These calculated values have been blurred a little, so none is exact.

For the hole barrier for MoPt2Si3 deposited on InGaAs2(001) (remark: this method failed its lab check), the approximate r2SCAN with HSE06 band edges value is 0.06 eV.
This section concerns cubic Ni3Ge(100)/orthorhombic TiP2S6(110) (remark: this method failed a lab check: a barrier's change between two metals on one substrate), whose hole barrier in approximate r2SCAN+rVV10 with HSE06 band edges is 1.66 eV.
The table lists the approximate r2SCAN with HSE06 band edges hole barrier for PtSn deposited on diamond(110) (remark: this method failed its lab check) as 1.26 eV.
Approximate r2SCAN with HSE06 band edges predicts the hole barrier for NiSb deposited on AlGaN2(10-10) (remark: this method failed its lab check) to be about 2.5 eV.
For ML TiS3/RuAl(110) (remark: the sheet didn't stay whole; this method failed a lab check: a barrier's change between two contacts, against spectra), approximate r2SCAN+rVV10 with HSE06 band edges gives the hole barrier as about 0.58 eV.
With exchange and correlation described by approximate r2SCAN with HSE06 band edges, the hole barrier for HfO2 covered by largely disordered CaZr, interfacial oxygen 2 nm⁻² (remark: a learned potential made the glass; doubtful) is 4.76 eV.
Q: What is the approximate r2SCAN+rVV10 with HSE06 band edges hole barrier for cubic Fe(100)/orthorhombic SiS2(010) (remark: this method failed a lab check: a barrier's change between two metals on one substrate)? A: about 1.52 eV.
The entry for tetragonal Ti5Te4(110)/rhombohedral Ga2O3(01-12) (remark: this method failed a lab check: a barrier's change between two metals on one substrate) records the approximate r2SCAN+rVV10 with HSE06 band edges hole barrier as 4.92 eV.
Note that the approximate r2SCAN+rVV10 with HSE06 band edges hole barrier for ML SnS/Sb(0001) (remark: this method failed a lab check: a barrier's change between two contacts, against spectra) is 1.47 eV.
Based on approximate r2SCAN+rVV10 with HSE06 band edges, the hole barrier for ML GeSe/Al(111) (remark: this method failed a lab check: a barrier's change between two contacts, against spectra) is estimated at about 1.04 eV.
In the approximate r2SCAN+rVV10 with HSE06 band edges description of ML MoSe2/graphite (remark: this method failed a lab check: a barrier's change between two contacts, against spectra), the hole barrier is 1.11 eV.
